Estimated by a model fitted to DFT

* PdSi (011)/cubic C (111) junction: estimated r²SCAN+rVV10 (remark: this method failed a lab check: work of separation) W_sep 3.7 J/m²
* Co2Al9 (001)/Ti (10-10) junction: estimated r²SCAN+rVV10 W_sep 3.94 J/m²
* LaOCl (001)/Al5C3N (0001) junction: estimated r²SCAN+rVV10 W_sep 0.3 J/m²
* Si (100)/Na2HgO2 (001) junction: estimated r²SCAN+rVV10 W_sep 0.32 J/m²